Estimated by a model fitted to DFT

Task: estimate the estimated HSE06 result for the Na_Ga substitutional defect immediately neighbouring a single F interstitial in zinc-blende GaAs (F-43m) (remark: shallow levels aren't counted).
Answer: transition level above valence band (0/-1) 0.18 eV

Task: estimate the ML-predicted HSE06 result for W on B's site next to interstitial Fe in zinc-blende BAs (remark: shallow levels aren't counted).
Answer: +1/0 level, VBM-referenced 1.2 eV

Task: estimate the estimated HSE06 result for a nearest-neighbor pair of substitutional Al on the Si sublattice and Ag on the Si site in β-Si3N4 (remark: shallow levels aren't counted).
Answer: transition level above valence band (-1/-2) 1.54 eV

Q: What does estimated HSE06 give for a nearest-neighbor pair of a Pd_Si substitution and arsenic in place of one silicon atom in silicon (remark: shallow levels aren't counted)?
A: The +1/0 level relative to the VBM is 0.55 eV.

Q: What does ML-estimated HSE06 give for sodium substituting for gallium paired with zinc substituting for gallium in zinc-blende GaP (remark: shallow levels aren't counted)?
A: The 0/-1 level relative to the VBM is 0.17 eV.

Q: What does ML-estimated HSE06 give for C at an interstitial site paired with Ru occupying one C site at nearest-neighbour distance in diamond (remark: shallow levels aren't counted)?
A: The ε(0/-1) referenced to the valence band edge is 4.12 eV.

Task: estimate the estimated HSE06 result for C substituting for Ga with one As atom in place of a host Ga atom as its nearest neighbour in α-GaN (remark: shallow levels aren't counted).
Answer: transition level above valence band (+3/+1) 1.79 eV

Task: estimate the estimated HSE06 result for a nearest-neighbor pair of a Mn_i interstitial and Hf in place of one Zn atom in zincite (ZnO) (remark: shallow levels aren't counted).
Answer: transition level above valence band (+3/+2) 1.02 eV

Task: estimate the surrogate HSE06 result for germanium substituting for lanthanum paired with niobium in place of one aluminum atom in rhombohedral LaAlO3 (R-3c) (remark: shallow levels aren't counted).
Answer: transition level above valence band (0/-1) 4.35 eV

Task: estimate the ML-HSE06 result for Mo on Hf's site next to W on Hf's site in monoclinic HfO2 (P21/c) (remark: shallow levels aren't counted).
Answer: +4/+3 charge-state transition energy above the VBM 2.21 eV

Q: What does ML-HSE06 give for the N_O-C_i complex in Cu2O (Pn-3m) (remark: shallow levels aren't counted)?
A: The thermodynamic +1/0 level above the valence band is 1.53 eV.

Task: estimate the ML-predicted HSE06 result for the 1NN complex of a single Mg atom replacing Zr with an extra Cu atom between lattice sites in monoclinic ZrO2 (remark: shallow levels aren't counted).
Answer: +1/0 ionization level above the VBM 0.99 eV

Task: estimate the surrogate HSE06 result for a Zn atom occupying an In site beside a Be atom occupying an In site in c-In2O3 (remark: shallow levels aren't counted).
Answer: ε(-1/-2) referenced to the valence band edge 1.73 eV

Q: What does surrogate HSE06 give for Mn replacing a Zn atom beside Li in place of one Ga atom in crystalline InGaZnO4, with Ga and Zn ordered in rows (remark: shallow levels aren't counted)?
A: The -1/-2 level, VBM-referenced is 2.13 eV.

Q: What does estimated HSE06 give for sodium replacing an aluminum atom beside arsenic on the aluminum site in α-Al2O3 (remark: shallow levels aren't counted)?
A: The ε(-2/-4) − E_V is 6.77 eV.

Task: estimate the ML-HSE06 result for the Be_Al-Co_i complex in w-AlN (remark: shallow levels aren't counted).
Answer: transition level above valence band (+2/+1) 0.86 eV

Task: estimate the ML-estimated HSE06 result for Al on Zn's site next to F on Te's site in zinc-blende ZnTe (remark: shallow levels aren't counted).
Answer: ε(0/-2) referenced to the valence band edge 2.24 eV

Task: estimate the ML-estimated HSE06 result for a S atom occupying an O site next to a Cu interstitial in beta-Ga2O3 (remark: shallow levels aren't counted).
Answer: +2/+1 level, VBM-referenced 1.87 eV

Task: estimate the ML-HSE06 result for B at a site normally held by Ge next to the Ta-on-Ge substitution in rutile GeO2 (remark: shallow levels aren't counted).
Answer: +1/0 charge-state transition energy above the VBM 0.26 eV

Task: estimate the ML-HSE06 result for a complex of Ag in place of one Hf atom and an In atom occupying a Hf site in HfZrO4 (Pc) (an ordered alloy) (remark: shallow levels aren't counted).
Answer: +1/0 ionization level above the VBM 0.49 eV

Task: estimate the estimated HSE06 result for a complex of Sn on the O site and interstitial Na in alpha-SnO (remark: shallow levels aren't counted).
Answer: thermodynamic +3/+1 level above the valence band 0.13 eV

Q: What does ML-estimated HSE06 give for the C-on-Ti substitution with one Li atom in place of a host Ti atom as its nearest neighbour in rutile (TiO2) (remark: shallow levels aren't counted)?
A: The transition level above valence band (-3/-5) is 3.34 eV.

Task: estimate the estimated HSE06 result for Re at a site normally held by In directly beside a single As atom replacing P in zinc-blende InP (remark: shallow levels aren't counted).
Answer: ε(+1/0) referenced to the valence band edge 0.99 eV

Task: estimate the ML-predicted HSE06 result for Na on Mg's site next to interstitial K in B1 MgO (remark: shallow levels aren't counted).
Answer: location of ε(+1/0) above the valence band edge 0 eV

Q: What does ML-HSE06 give for a single Ge atom replacing Hf and S on the O sublattice on neighbouring sites in hafnon, HfSiO4 (remark: shallow levels aren't counted)?
A: The thermodynamic +4/+2 level above the valence band is 0.96 eV.

Task: estimate the surrogate HSE06 result for Ge on La's site next to Mo on La's site in hexagonal La2O3 (remark: shallow levels aren't counted).
Answer: +2/0 charge-state transition energy above the VBM 3.3 eV

Task: estimate the estimated HSE06 result for silver in place of one tungsten atom paired with barium in place of one tungsten atom in bulk 2H-WS2 (remark: shallow levels aren't counted).
Answer: ε(0/-1) above the valence band maximum 0.32 eV

Task: estimate the ML-predicted HSE06 result for a single C interstitial and interstitial Mn side by side in zinc-blende CdTe (F-43m) (remark: shallow levels aren't counted).
Answer: transition level above valence band (+1/0) 1.31 eV

Task: estimate the estimated HSE06 result for a single Na interstitial immediately neighbouring one Y atom in place of a host Be atom in wurtzite BeO (remark: shallow levels aren't counted).
Answer: +2/0 thermodynamic level (from VBM) 6.81 eV

Q: What does ML-HSE06 give for a Mn_Sc substitution next to N in place of one O atom in cubic Sc2O3 (remark: shallow levels aren't counted)?
A: The position of the +1/0 level above the VBM is 2.11 eV.

Task: estimate the ML-predicted HSE06 result for a complex of silver on the silicon site and interstitial hydrogen in alpha-quartz SiO2 (P3221) (remark: shallow levels aren't counted).
Answer: position of the -1/-2 level above the VBM 3.8 eV

Q: What does ML-predicted HSE06 give for one As atom in place of a host Sr atom and Fe occupying one Sr site on neighbouring sites in tetragonal SrTiO3 (remark: shallow levels aren't counted)?
A: The (+5/+4) level measured from the valence band maximum is 0.23 eV.